Within ML-r2SCAN+rVV10 on a learned potential's paths, Cd_i diffusion in ordered CdTe0.75Se0.25 (space group P-43m, cubic) (ion charge: 2, path: the easiest) is found to have an activation barrier for hopping of 0.51 eV.

TiNiSn (100) [F-43m] covered by Ti5Te4 (110) [I4/m] was studied in ML-r2SCAN+rVV10 with HSE06 band edges (remark: this method failed a lab check), where its electron Schottky barrier equals 0.08 eV.